Machine-learning estimates, not calculations

α-Al2O3 (R-3c), vacancy–Sc defect pair (V_{Al}–Sc_{Al}); ML-estimated HSE06 (remark: shallow levels aren't counted); transition level above valence band (-1/-2) 1.81 eV
gallium nitride GaN, Y–F defect pair (Y_{Ga}–F_{N}); ML-estimated HSE06 (remark: shallow levels aren't counted); transition level above valence band (+2/0) 2.54 eV